{"formula": "amorphous As25S55Te20", "xc": "ML-r2SCAN+rVV10", "remark": "a learned potential made the glass", "material density [g/cm^3]": 3.6}
{"formula": "Sn0.45In0.31Si0.16Zn0.08O1.76 glass", "xc": "ML-r2SCAN+rVV10", "remark": "a learned potential made the glass", "material density [g/cm^3]": 6.0}
{"formula": "silicon zirconium aluminum oxynitride glass (Si0.44Zr0.32Al0.24O1.611N0.179)", "xc": "ML-r2SCAN+rVV10", "remark": "a learned potential made the glass", "material density [g/cm^3]": 3.6}
{"formula": "Co0.81Au0.19 glass", "xc": "ML-r²SCAN", "remark": "a learned potential made the glass", "material density [g/cm^3]": 11.0}
{"formula": "Ta0.62Si0.2Zr0.18O2.31 glass", "xc": "ML-r2SCAN+rVV10", "remark": "a learned potential made the glass", "material density [g/cm^3]": 6.2}
{"formula": "amorphous Nb56Ge33Ta11 oxide", "xc": "ML-r2SCAN+rVV10", "remark": "a learned potential made the glass", "material density [g/cm^3]": 4.3}
{"formula": "amorphous As52Sb19Se29", "xc": "ML-r2SCAN+rVV10", "remark": "a learned potential made the glass", "material density [g/cm^3]": 5.0}
{"formula": "hafnium zirconium oxynitride glass (Hf0.54Zr0.46O1.687N0.209)", "xc": "ML-r2SCAN+rVV10", "remark": "a learned potential made the glass", "material density [g/cm^3]": 7.8}
{"formula": "tin gallium indium oxide glass (Ga/(Sn+Ga+In) = 0.16, In/(Sn+Ga+In) = 0.11)", "xc": "ML-r2SCAN+rVV10", "remark": "a learned potential made the glass", "material density [g/cm^3]": 6.5}
{"formula": "bismuth oxynitride glass (BiO0.863N0.425)", "xc": "ML-r2SCAN+rVV10", "remark": "a learned potential made the glass", "material density [g/cm^3]": 8.0}
{"formula": "Se0.77As0.11Sb0.07Ge0.05 glass", "xc": "ML-r2SCAN+rVV10", "remark": "a learned potential made the glass", "material density [g/cm^3]": 4.5}
{"formula": "amorphous Ta57Co32Al6Si5", "xc": "ML-r²SCAN", "remark": "a learned potential made the glass", "material density [g/cm^3]": 13.7}
{"formula": "In0.51Ge0.31Ga0.18O1.66 glass", "xc": "ML-r2SCAN+rVV10", "remark": "a learned potential made the glass", "material density [g/cm^3]": 5.9}
{"formula": "Ge0.48S0.33Se0.19 glass", "xc": "ML-r2SCAN+rVV10", "remark": "a learned potential made the glass", "material density [g/cm^3]": 4.0}
{"formula": "La0.75Zr0.19Hf0.06O1.63 glass", "xc": "ML-r2SCAN+rVV10", "remark": "a learned potential made the glass", "material density [g/cm^3]": 6.3}
{"formula": "Ge0.48P0.26Te0.26 glass", "xc": "ML-r2SCAN+rVV10", "remark": "a learned potential made the glass", "material density [g/cm^3]": 4.9}